Values estimated by a neural network for possibly hypothetical materials (not calculations)

According to ML-r²SCAN, Hf2ZrNi9 in P63/mmc has a total DOS at the Fermi energy of 0.168 per eV per atom.

According to ML-r²SCAN, TiZr12Zn3 in Cmcm has a total DOS at the Fermi energy of 0.95 per eV per atom.